Neural-network predictions (not calculations)

| Formula | Symmetry | System | Functional | Remark | Result |
|---|---|---|---|---|---|
| SrBrSF | P4/nmm, No. 129 | - | ML-HSE06 | - | predicted bandgap 3.2 eV |
| TiN(001) on top of Ca-terminated orthorhombic perovskite-type CaSnO₃(010) | - | - | ML-r2SCAN+rVV10 | this method failed a lab check | interface separation energy 1.0 J/m^2 |
| a-Al₀.₆Nd₀.₄O₁.₂₉N₀.₁₄ in contact with 4H-SiC | - | - | ML-r2SCAN with hybrid band edges | a learned potential made the glass; this method failed a lab check; 4f levels left out | conduction-edge offset (barrier for electrons) 0.7 eV |
| glassy zirconium lanthanum oxynitride (La/(Zr+La) = 0.14, N/(N+O) = 0.05) | - | - | ML-r2SCAN+rVV10 | a learned potential made the glass | formation energy -3.6 eV atom⁻¹ |
| amorphous Si56Ta44 oxynitride with 11% N | - | - | ML-HSE06 | a learned potential made the glass | predicted E_g including tail states 4.0 eV |
| SbPS4 | P-1 | Ni on Sb's site, in the growth that favours it most | ML-r2SCAN+rVV10 with HSE06 band edges | further charges may be stable | defect formation energy E^f for a mid-gap Fermi level 0.6 eV |
| bilayer Cl2AsSe2 | - | - | ML-r2SCAN+rVV10 | this method failed a lab check | separation energy per unit area 0.22 J/m^2 |
| Ta₂Cu₃NiO₈ | P4₁22, No. 91 | - | ML-r2SCAN | - | shear modulus G 48 GPa |
| Ag3SbTe2S2 | Pmn21 | - | ML-HSE06 | - | predicted bandgap 0.7 eV |
| Be₃P₂ | Pn3̄m, No. 224 | (221) face, from the bulk band edges | ML-HSE06 | - | valence band maximum below the vacuum level 5.2 eV |
| K2Cu2Si4O11·2H2O | P-1 | - | ML-r2SCAN+U | - | enthalpy of formation -2.2 eV atom⁻¹ |
| Al0.9375Ga0.0625As/Si0.34375Ge0.65625 on Ge(110) | - | - | ML-HSE06 + SOC | this method failed a lab check | barrier height for holes going from Al₀.₉₃₇₅Ga₀.₀₆₂₅As to Si₀.₃₄₃₇₅Ge₀.₆₅₆₂₅ -0.9 eV |
| Ca₂ZnGa | P4/mmm, No. 123 | - | ML-r2SCAN | - | predicted bandgap 0.0 eV |
| Re₃Ru/a-ZrO₂ interface, with 7 O/nm² at the interface | - | - | ML-r2SCAN | a learned potential made the glass | unrelaxed W_ad 2.4 J/m^2 |
| glassy Zr₀.₅Ba₀.₂₅La₀.₂₅O₁.₆₂₅ | - | - | ML-r2SCAN+rVV10 | a learned potential made the glass | elastic modulus (E) 81 GPa |
| crystalline MoNi/a-Al₂O₃ interface, with 7 O/nm² at the interface | - | - | ML-r2SCAN | a learned potential made the glass | unrelaxed W_ad 1.8 J/m^2 |
| Re(0001) on top of orthorhombic perovskite-type YAlO₃(010) | - | - | ML-r2SCAN+rVV10 with HSE06 band edges | - | n-type Schottky barrier height 3.9 eV |
| Cmc21 Ge2ON2(110) on P-3m1 MgO2H2(0001) | - | - | ML-r2SCAN+rVV10 | this method failed a lab check | work of separation per unit area 0.9 J/m^2 |
| FeNi₃Sb₃As | Pm, No. 6 | - | ML-r2SCAN | - | enthalpy of formation -0.1 eV atom⁻¹ |
| SrH₂ | Pnma, No. 62 | - | ML-HSE06 | - | ε_∞ 3.7 |
| Zr₄NS₅ | C2/m, No. 12 | - | ML-r2SCAN | - | ω_p 2.7 eV |
| Au₂ZnMg | P4/n, No. 85 | - | ML-r2SCAN | - | predicted bandgap 0.0 eV |
| glassy Na₀.₃₇Al₀.₃₅Li₀.₂₈O₀.₈₅ | - | - | ML-r2SCAN with HSE06's shift | a learned potential made the glass; this method failed a lab check | predicted Tauc-plot optical bandgap 4.6 eV |
| glassy Ga₀.₄₅Ti₀.₃In₀.₂₅O₁.₆₅ | - | - | ML-r2SCAN+rVV10 | a learned potential made the glass | material density 5.3 g/cc |